Estimated by a model fitted to DFT

We ran ML-r2SCAN+rVV10 on a film of MoC(10-10) on SnO2(110) (remark: this method failed a lab check: work of separation) and found that its separation work is 1.59 J/m^2.